Estimates, from a fitted model

For each compound: ML-estimated formation enthalpy [eV/atom]; ML-estimated thermal conductivity [W/(m K)]; ML-estimated indentation hardness [GPa]; ML-estimated bulk modulus [GPa]
monoclinic GaH<sub>6</sub>BrO<sub>4</sub> (C2/c, no. 15) | -1.2 1.76 1.1 24.4
H2CoSeO5 | -1.0 2.29 2.6 47.5
Te3P2O3F12 | -2.2 1.10 2.4 17.9
RbTl(SeO<sub>4</sub>)<sub>2</sub> | -1.0 1.71 2.0 25.7
Ru<sub>2</sub>O<sub>3</sub> | -1.0 26.0 16 275
Be0.15Ni0.85O | -1.5 11.4 7.6 188
Hg<sub>7.5</sub>As<sub>3.85</sub>Sb<sub>0.15</sub>Cl<sub>6</sub> | -0.48 0.53 0.78 30.1
AuO<sub>6</sub> | 0.09 2.73 2.0 15.9
PCl<sub>5</sub> | -0.75 1.23 0.66 7.5
YS<sub>3</sub>F<sub>21</sub> | -2.2 1.09 1.0 7.7
CeC | -0.47 10.6 6.7 88
Nb<sub>7.7</sub>Ni<sub>5.3</sub> | -0.19 13.8 10 208
Co<sub>3</sub>Te<sub>4</sub> | -0.19 2.62 3.7 73
monoclinic SrLi<sub>2</sub>I<sub>2</sub>O<sub>7</sub> (C2/c, no. 15) | -1.5 0.95 2.6 38.9
GdCo<sub>0.85</sub>S<sub>0.15</sub>O<sub>2.968</sub> | -2.7 2.78 8 161
Ba<sub>3</sub>SmBr<sub>9</sub> | -2.5 0.462 0.60 26.0